Estimated by a model fitted to DFT

Within ML-predicted r2SCAN+rVV10, a film of cubic Li2Te (111) on rhombohedral SmSI (0001) is found to have a work of separation of 0.32 J/m2. a film of orthorhombic ZrTe5 (010) on cubic Mo (110) was studied in ML-predicted r2SCAN+rVV10, where its work of separation equals 1.84 J/m2. Ni(111) on Si2N2O(010) (sinoite structure) was studied in ML-predicted r2SCAN+rVV10 (remark: this method failed its lab check), where its work of separation equals 2.46 J/m2. a film of cubic NbIr3 (100) on hexagonal Ti2GaC (0001) was studied in ML-predicted r2SCAN+rVV10, where its work of separation equals 6.49 J/m2. Within ML-predicted r2SCAN+rVV10, P213 PdGa(100) on Pnma PdSi(101) is found to have a work of separation of 2.21 J/m2. a film of cubic Au (100) on cubic ScNiSb (100) was studied in ML-predicted r2SCAN+rVV10 (remark: this method failed a lab check: work of separation), where its work of separation equals 2.26 J/m2. a film of hexagonal Li3P (10-10) on cubic CsBr (110) was studied in ML-predicted r2SCAN+rVV10, where its work of separation equals 0.31 J/m2. a film of cubic DyH2 (110) on cubic Al (100) was studied in ML-predicted r2SCAN+rVV10, where its work of separation equals 1.29 J/m2. Within ML-predicted r2SCAN+rVV10, a film of cubic HfRu (100) on hexagonal Hf5Si3 (10-10) is found to have a work of separation of 5.19 J/m2. a film of cubic SmRh (110) on cubic LuIr2 (110) was studied in ML-predicted r2SCAN+rVV10, where its work of separation equals 3.63 J/m2. Within ML-predicted r2SCAN+rVV10, Fd-3m ZrMo2(100) on P-3m1 MgCl2(0001) (remark: this method failed a lab check: work of separation) is found to have a work of separation of 0.47 J/m2. P21/m ZrTe3(001) on Fd-3m Si(100) was studied in ML-predicted r2SCAN+rVV10 (remark: this method failed a lab check: work of separation), where its work of separation equals 1.05 J/m2. Within ML-predicted r2SCAN+rVV10, Fm-3m ErSb(100) on C2/m Hf2Te(001) is found to have a work of separation of 0.93 J/m2. Within ML-predicted r2SCAN+rVV10, P6/mmm LaGa2(10-12) on Fm-3m MgO(100) (remark: this method failed a lab check: work of separation) is found to have a work of separation of 0.83 J/m2. a film of orthorhombic ZrGe2 (010) on cubic Nb3Ge (110) was studied in ML-predicted r2SCAN+rVV10, where its work of separation equals 3.99 J/m2. I-4 Zr3Te(110) on P63/mmc Os(10-10) was studied in ML-predicted r2SCAN+rVV10, where its work of separation equals 5.44 J/m2. a film of orthorhombic NaAlF4 (010) on cubic MgSe2 (110) was studied in ML-predicted r2SCAN+rVV10, where its work of separation equals 0.22 J/m2. a film of hexagonal Ta4AlC3 (0001) on 6H SiC (0001)B was studied in ML-predicted r2SCAN+rVV10 (remark: this method failed a lab check: work of separation), where its work of separation equals 5.4 J/m2. Pm-3m BaSnO3(110) on Cmcm NaAlF4(010) was studied in ML-predicted r2SCAN+rVV10, where its work of separation equals 0.45 J/m2. P63/mmc Ru(10-11) on I4/mcm Hf2Si(211) was studied in ML-predicted r2SCAN+rVV10, where its work of separation equals 5.23 J/m2. R-3m CuRhO2(10-14) on F-43m CdTe(110) was studied in ML-predicted r2SCAN+rVV10, where its work of separation equals 0.99 J/m2. a film of hexagonal CdBr2 (0001) on tetragonal NdOBr (001) was studied in ML-predicted r2SCAN+rVV10, where its work of separation equals 0.2 J/m2. Within ML-predicted r2SCAN+rVV10, a film of rhombohedral Sb (0001) on monoclinic AlNbO4 (110) (remark: this method failed a lab check: work of separation) is found to have a work of separation of 0.35 J/m2. Within ML-predicted r2SCAN+rVV10, P63/mcm Zr5Al3C(0001) on P63/mmc WS2(0001) (remark: this method failed a lab check: work of separation) is found to have a work of separation of 1.19 J/m2.